| Compound | Symmetry | Functional | High-frequency dielectric constant |
|---|---|---|---|
| CsRbInAgCl<sub>6</sub> | P1 | ML-hybrid DFT (HSE06) | 2.9 |